Machine-learning estimates for real and hypothetical materials (not calculations).

We ran ML-r²SCAN on ScHfSi (space group P4/nmm) and found that its estimated band gap is 0.00 eV.
We ran ML-r2SCAN+rVV10 on Cu2MgGeTe3S (space group Cm) and found that its estimated band gap is 0.40 eV.
We ran ML-r2SCAN+rVV10 with HSE06 band edges on Im-3m Ta(110) on R-3m TlSbTe2(10-14) (remark: this method failed a lab check) and found that its electron Schottky barrier is -0.03 eV.
When NaRe2O4 (space group Cmc21) is calculated with ML-HSE, the estimated band gap is 0.56 eV.
When Ba₂ScPdO₆ (space group Fm3̄m) is calculated with ML-r²SCAN (remark: without LO-TO splitting), the highest Γ-point phonon frequency is 684 cm-1.
We ran ML-HSE on a substitutional Sc impurity at the vanadium site in Sr₁₀Zr₇VGeO₂₈ (space group P1̄) (remark: further charges may be stable) and found that its (0/+1) defect level above the top of the valence band is 0.41 eV.
When the (510) surface plane of Cu₂NiSiSe₂S₂ (space group C2) (from the bulk band edges) is calculated with ML-HSE, the E_vac − E_VBM is 6.04 eV.
We ran ML-r2SCAN on a learned potential's paths on Ni diffusion via vacancies in NiPd₂As₂ (space group Pmm2) (path: the easiest) and found that its diffusion barrier is 1.19 eV.